Predictions of a model fitted to DFT (not calculations).

ML-HSE06 run on V2GdLa2AcO11 in P-1 finished: optical dielectric constant = 3.90